Surrogate-model predictions

At the surrogate HSE06 level, the N(i)-Cu(Zn) associate in wurtzite zinc oxide (space group P63mc) shows a binding energy of the complex for Cu(Zn)^0 + N(i)^-1 → (Cu(Zn)-N(i))^-1 (> 0 is attractive) of 0.52 eV.